A fitted model's guesses (not first-principles results)

[ML-r²SCAN with HSE06 band edges] Li4BeN2 in R-3m, interstitial Be (remark: further charges may be stable): trap level E_t − E_v (+/0) = 2.76 eV
[ML-DFT-r2SCAN] amorphous Ge36Sb8Se56 (remark: a learned potential made the glass): static dielectric constant = 17.6
[ML-r²SCAN+rVV10] amorphous B48P45H3O4 at 1.671 g/cm³ (remark: a learned potential made the glass): energy of formation = 0.00 eV per atom
[ML-r²SCAN+rVV10] orthorhombic CdGePbS4 in Pmmm, #47, one cadmium and one sulfur atom with their lattice sites swapped, charge: 0: formation energy of a close antisite pair = 3.63 eV
[ML-r²SCAN+rVV10 with HSE06 band edges] Pt(111) on CuAlO2(01−12) (delafossite structure): electron Schottky barrier = 2.21 eV
[ML-DFT-r2SCAN] tetragonal CuMgNW2 in P4/mmm, #123: plasma frequency = 4.11 eV
[ML-DFT-r2SCAN] Nb2ReRuAu2 in C2/m: plasma frequency = 3.79 eV
[an ML model of a learned potential] amorphous La0.55Al0.39Mg0.06O1.069N0.267: mass density ρ_m = 5.03 g/cc
[ML-DFT-r2SCAN] Co/β-Ga2O3(-201) interface: energy per unit interface area = 2.45 J m-2
[ML-DFT-r2SCAN] tetragonal Hf9Pd4Pt in P4/mmm, #123, (110) slab: E_surf = 1.91 J m-2
[ML-DFT-r2SCAN] tetragonal CuGeScSi in P4/nmm, #129, (100) slab: E_surf = 1.32 J m-2
[ML-r²SCAN+rVV10 with HSE06 band edges] BaAu2O4(112) (I4_1/a)/Ca2Si(011) (Pnma) junction: band offset VBM(BaAu2O4) − VBM(Ca2Si) = -1.91 eV
[ML-r²SCAN+rVV10] amorphous (SiO2)0.795(Al2O3)0.175(B2O3)0.03 (remark: a learned potential made the glass): energy of formation = -2.98 eV per atom
[ML-DFT-r2SCAN] SrZrGe2O7 in P21/c, at 300 K: κ_L (isotopically pure) = 2.94 W/(m K)
[ML-HSE06, on the structure from r²SCAN+U] orthorhombic Mg3MnO8Si2 in Pmc2_1, #26: high-frequency dielectric constant = 2.80
[ML-r²SCAN+rVV10] CoGe2(110) (Cmce)/Bi2Se3(0001) (R-3m) junction (remark: this method failed a lab check): work of separation W_sep = 0.86 J m-2